Estimated by a model fitted to DFT

Pnma PtGe(001) on Fm-3m ZrB12(100) by ML-predicted r2SCAN+rVV10 -> ideal work of separation (W_sep) 2.46 J m⁻²
F-43m VFeSb(110) on Fm-3m CaSe(100) by ML-predicted r2SCAN+rVV10 -> ideal work of separation (W_sep) 0.87 J m⁻²
hafnium oxide (100) (P42/nmc) covered by TiPtSn(110) (F-43m) by ML-predicted r2SCAN+rVV10 -> ideal work of separation (W_sep) 1.93 J m⁻²
yttrium orthoaluminate (110) (Pnma) covered by thorium(110) (Fm-3m) by ML-predicted r2SCAN+rVV10 (remark: this method failed a lab check: work of separation) -> ideal work of separation (W_sep) 1.7 J m⁻²
Y3GaO6(110) (Cmc21) covered by zirconium ditelluride (0001) (P-3m1) by ML-predicted r2SCAN+rVV10 (remark: this method failed a lab check: work of separation) -> ideal work of separation (W_sep) 0.43 J m⁻²
BaAgP(11-20) (P63/mmc) covered by niobium phosphide (101) (I41md) by ML-predicted r2SCAN+rVV10 (remark: this method failed a lab check: work of separation) -> ideal work of separation (W_sep) 1.74 J m⁻²
zirconium(0001) (P63/mmc) covered by TmIn3(100) (Pm-3m) by ML-predicted r2SCAN+rVV10 -> ideal work of separation (W_sep) 2.97 J m⁻²
silica(100) (I-42d) covered by hafnium dihydride (112) (I4/mmm) by ML-predicted r2SCAN+rVV10 (remark: this method failed a lab check: work of separation) -> ideal work of separation (W_sep) 2.5 J m⁻²
Pmmn RuB2(001) on Fm-3m LaSb(100) by ML-predicted r2SCAN+rVV10 -> ideal work of separation (W_sep) 2.76 J m⁻²
I4/m Ti4O5(100) on R-3 ZnSnF6(11-20) by ML-predicted r2SCAN+rVV10 (remark: this method failed a lab check: work of separation) -> ideal work of separation (W_sep) 2.8 J m⁻²
P63/mmc TaS2(0001) on Fm-3m NaCl(100) by ML-predicted r2SCAN+rVV10 (remark: this method failed a lab check: work of separation) -> ideal work of separation (W_sep) 0.27 J m⁻²
molybdenum disulfide (0001) (R3m) covered by ScNi2(111) (Fd-3m) by ML-predicted r2SCAN+rVV10 (remark: this method failed a lab check: work of separation) -> ideal work of separation (W_sep) 1.64 J m⁻²
Ir(111) on CeO2(110) (fluorite structure) by ML-predicted r2SCAN+rVV10 (remark: this method failed a lab check: a work of adhesion's change between two substrates) -> separation work 1.45 J m⁻²
Nb3S4(10-10) (P63/m) covered by molybdenum monocarbide (10-10) (P-6m2) by ML-predicted r2SCAN+rVV10 -> ideal work of separation (W_sep) 2.21 J m⁻²
platinum(111) in contact with C-terminated Ti3AlC(001) by ML-predicted r2SCAN+rVV10 (remark: this method has passed no lab check, and failed one on pairs that react) -> separation work 4.73 J m⁻²
lithium(100) (Im-3m) covered by calcium(111) (Fm-3m) by ML-predicted r2SCAN+rVV10 -> ideal work of separation (W_sep) 0.87 J m⁻²